Approximate values from a learned model for real and hypothetical materials (not calculations):

We ran ML-r2SCAN meta-GGA on Pr4Y3BiO12 (Cm) (remark: 4f levels left out) and found that its predicted E_gap is 3.60 eV.

When La₂Ni₂Zn₁₅ (R-3m) is calculated with ML-r2SCAN meta-GGA, the predicted E_gap is 0.00 eV.